Machine-learning estimates, not calculations

At the ML-HSE level, Al on C's site next to interstitial Cu in 4H-SiC (P63mc) (remark: shallow levels aren't counted) shows a (+1/0) level relative to the valence band maximum of 0.97 eV.